Surrogate-model predictions

| Crystal | Method | Remark | Ideal work of separation [J m-2] |
|---|---|---|---|
| tetragonal tantalum arsenide (101) with a bcc niobium(100) overlayer | surrogate r2SCAN+rVV10 | - | 4.09 |
| cubic potassium magnesium fluoride (100) with a monoclinic Pd7Se2(10-1) overlayer | surrogate r2SCAN+rVV10 | this method failed a lab check: work of separation | 0.53 |
| Rh(111) on SrVO3(110) (cubic perovskite structure) | surrogate r2SCAN+rVV10 | this method has passed no lab check, and failed one on pairs that react | 1.42 |
| Amm2 BaTiO3(100) on Pa-3 PtP2(100) | surrogate r2SCAN+rVV10 | - | 1.45 |